Within ML-r2SCAN with HSE06 band edges, O_S in ZnS (space group P63mc, no. 186) (under the most favorable growth conditions for the defect) (remark: further charges may be stable) is found to have a formation energy with Fermi level at valence band top (charge -1) of 4.24 eV.
Within ML-r2SCAN+rVV10 with HSE06 band edges, C_Bi in BiZnSr2P (space group P21/m, no. 11) (under the most favorable growth conditions for the defect) (remark: further charges may be stable) is found to have a formation energy with Fermi level at valence band top (charge -1) of 3.76 eV.